Q: What does ML-DFT (r2SCAN) give for Na$_{2}$S$_{3}$Al (space group R$\bar{3}$m, rhombohedral)?
A: The shear modulus is 18.6 GPa.

Q: What does ML-r2SCAN+rVV10 give for Ca$_{3}$GeSe$_{2}$S$_{2}$ (space group Pmn2$_{1}$, orthorhombic)?
A: The shear modulus is 34.2 GPa.

Task: estimate the ML-DFT (r2SCAN) result for Mg$_{3}$AlMo$_{4}$N$_{8}$ (space group P6$_{3}$/mmc, hexagonal).
Answer: shear modulus 197 GPa

Task: estimate the ML-DFT (r2SCAN) result for Hf$_{3}$Ir$_{2}$RhAl$_{3}$ (space group P$\bar{6}$2m, hexagonal).
Answer: shear modulus 60 GPa

Task: estimate the ML-DFT (r2SCAN) result for Sc$_{16}$V$_{15}$Re$_{5}$W$_{16}$ (space group C2/m, monoclinic).
Answer: shear modulus 61 GPa

Q: What does ML-DFT (r2SCAN) give for NaBi$_{2}$ (space group Immm, orthorhombic)?
A: The shear modulus is 10.1 GPa.

Task: estimate the ML-DFT (r2SCAN) result for Hf$_{3}$Zr$_{8}$P$_{2}$N$_{12}$ (space group Aem2, orthorhombic).
Answer: shear modulus 120 GPa

Task: estimate the ML-DFT (r2SCAN) result for YHfTl (space group P4/nmm, tetragonal).
Answer: shear modulus 36.6 GPa